These notes report only estimates from a machine-learned model of what the named methods would give, not calculations or measurements. Some random noise has been added.

Here the total vacancy-dopant binding energy for the dopant-decorated vacancy Be3AlV in diamond-cubic Ge (Fd-3m) (remark: all defects neutral) is given by ML-HSE as 2.1 eV.
Result for Sn at a site normally held by Si at the junction of Ni2Si and SiGe(110) (remark: an idealized interface), ML-r²SCAN level, interfacial segregation energy: -0.4 eV.
The ML-r2SCAN+rVV10 prediction for the relaxed film-substrate work of separation of CuZn(110) bonded to N-terminated tungsten carbide-structured TaN(0001) with 11.4 atoms/nm² of S in between (remark: this method has passed no lab check, and failed one on pairs that react) is 0.49 J/m^2.
Based on ML-r²SCAN, the interface segregation energy (lowest-energy interface site minus semiconductor bulk site) for Al on the Si sublattice at the interface between In (body-centred tetragonal) and Si(110) (remark: an idealized interface) is estimated at -1.0 eV.
For diamond cubic Si containing an interstitial Na atom attached to a vacant site bordered by one Ga in substitutional positions, the trapping energy (energy released when the neutral cluster binds one more neutral interstitial) at the ML-HSE level of theory is 2.20 eV.
Estimated binding energy (positive if they attract) (between neutral defects) for Re on Ge's site next to Sb on Si's site in zinc-blende SiGe (F-43m, an ordered alloy) (ML-HSE): 1.0 eV.
Method: ML-r²SCAN; property: work of separation (relaxed separated slabs minus the joined interface, per unit area, with the impurity on its preferred side); structure: YF3(001) coated with Ag(111), with S at a dose of 3.4e14 cm^-2 at the boundary (remark: not checked against measurements); value: about 0.6 J/m^2.
What does ML-HSE give for the binding energy Eb (isolated defects minus complex) for neutral defects of a nearest-neighbor Nbᵢ–Al_N pair in Si₂N₂O (Cmc2₁)? 3.28 eV.
